crystal  symmetry  system  method  remark  result
Y3Au7Al4  C2/m, monoclinic  -  ML-r2SCAN  -  ħω_p 3.70 eV
a-Si-Na-B-O (cation ratio Si:Na:B = 37:37:26)  -  -  ML-r2SCAN+rVV10  a learned potential made the glass  elastic modulus (E) 42.0 GPa
Zr3Bi2Te3Au2O18  I41md  -  ML-r2SCAN  -  r2SCAN high-frequency relative permittivity 5.38
Sc3CoN  P4/mmm  -  ML-r2SCAN  -  estimated VBM–CBM gap 0.00 eV
amorphous Sc-doped GeO2 (18 cation % Sc)  -  -  an ML model of a learned potential  -  mass density ρm 3.40 g cm⁻³
In0.1875Al0.125Ga0.6875P/Hg0.1875Zn0.1875Mg0.625S on GaAs(001)  -  -  ML-HSE06 with spin–orbit coupling  this method failed a lab check  conduction-band edge of the second layer above that of the first layer -0.33 eV
Ba4As2Se  Pnma, orthorhombic  -  ML-r2SCAN  -  shear modulus μ 15.1 GPa
film of VRh on 4H-SiC(000-1)  -  -  ML-r2SCAN with HSE06 band edges  this method failed a lab check  electron Schottky barrier 1.18 eV
Cd dissolved in Cu at 650 K  -  -  ML-r2SCAN  -  grain boundary segregation free energy -0.50 eV
strontium selenate(210)  Pnma, orthorhombic  from the bulk band edges  ML-r2SCAN  -  IP 8.37 eV
AlFrO2  P6_3/mmc, hexagonal  neutral missing Al atom, aluminum chemical potential at its upper limit  ML-r2SCAN  -  ΔEf 11.54 eV
Sb2TeSe2(0001) with a cubic LaAlO3(110) overlayer  -  -  ML-r2SCAN+rVV10  this method failed a lab check  ideal work of separation (W_sep) 0.35 J m⁻²